Estimated by a model fitted to DFT

## Fm3̄m Co₂MnSn(100) grown on Pm3̄m TbHg(100)
estimated r²SCAN+rVV10 results
work of separation: 3.62 J/m2

## Fd3̄m HfMo₂(111) grown on P6₃/mmc Ti(101̄0)
estimated r²SCAN+rVV10 results
work of separation: 5.35 J/m2

## Fm3̄m Cu(110) grown on P2₁/m HfSe₃(101)
estimated r²SCAN+rVV10 results
remark: this method failed a lab check: work of separation
work of separation: 1.79 J/m2

## Pa-3 CuS2(100) on P4mm BaTiO3(100)
estimated r²SCAN+rVV10 results
remark: this method failed a lab check: work of separation
work of separation: 0.71 J/m2

## Pmn2₁ Cu₂ZnSiS₄(010) grown on Fm3̄m Cs₂TeCl₆(111)
estimated r²SCAN+rVV10 results
work of separation: 0.28 J/m2

## P42/mnm MoO2(101) on P63/m Ti3Se4(10-10)
estimated r²SCAN+rVV10 results
work of separation: 2.09 J/m2

## Fm3̄m Co₂FeSi(110) grown on F4̄3m CdTe(100)
estimated r²SCAN+rVV10 results
remark: this method failed a lab check: work of separation
work of separation: 1.41 J/m2

## Fm3̄m LaTe(100) grown on P2₁3 OsSi(100)
estimated r²SCAN+rVV10 results
remark: this method failed a lab check: work of separation
work of separation: 2.96 J/m2